These calculated values have been blurred a little, so none is exact.

For B_Si at the a-Ti0.50Si0.50/Si contact (plane 3, site 2, 4 Si neighbours, sample 26), we find the approximate HSE06 (VASP, unrelaxed, k points: 2) ΔE_seg (bulk reference) to be -1.3 eV.
The ΔE_seg (bulk reference) for the Al_Ge substitutional defect with 1 Ti, 3 Ge and 1 Si nearest neighbors at site 4 in plane 2 of Si0.5Ge0.5/a-Ti0.33(Si,Ge)0.67 interface sample 4, according to approximate r2SCAN (Ansatz, on VASP's structure), is -1.13 eV.
For the ΔE_seg (bulk reference) for the Al_Ge substitutional defect with 3 Ti, 2 Ge and 1 Si nearest neighbors at site 4 in plane 1 of Si0.5Ge0.5/a-Ti0.50(Si,Ge)0.50 interface sample 9, the approximate r2SCAN (VASP, relaxed, k points: 4) value is about -0.39 eV.
Here the ΔE_seg (bulk reference) for Sb_Si at the a-Ti0.50Si0.50/Si contact (plane 3, site 4, 4 Si neighbours, sample 14) is given by approximate r2SCAN (VASP, relaxed) as -0.85 eV.
Approximate r2SCAN (VASP, relaxed, spin orbit: False) ΔE_seg (bulk reference) for In in a film-side void at the interface of amorphous Ti0.33(Si,Ge)0.67 on Si0.5Ge0.5 (sample 1, site 1, coordinated by 4 Ge and 3 Si): about -0.67 eV.
Turning to P_Si at the a-Co0.50Si0.50/Si contact (plane 4, site 1, 4 Si neighbours, sample 2), the approximate HSE06 + spin-orbit coupling ΔE_seg (bulk reference) amounts to about -0.77 eV.
Result for Sn_Si at the a-Mo0.33Si0.67/Si contact (plane 4, site 1, 4 Si neighbours, sample 2), approximate r2SCAN (VASP, relaxed, k points: 4, spin orbit: False) level, ΔE_seg (bulk reference): 0.0 eV.
For a system consisting of substitutional B on Si site 5 (1 Ti and 4 Si neighbours) in plane 1 of the a-Ti0.50Si0.50/Si contact (wide sample 6), the approximate r2SCAN (VASP, relaxed) ΔE_seg (bulk reference) is -0.6 eV.
This section concerns the selenium impurity in a cavity of the amorphous Ti0.50Si0.50 overlayer at its contact with the silicon substrate (site 3, neighbouring 1 Ti and 6 Si, sample 22), whose ΔE_seg (bulk reference) in approximate HSE06 + spin-orbit coupling is -1.7 eV.
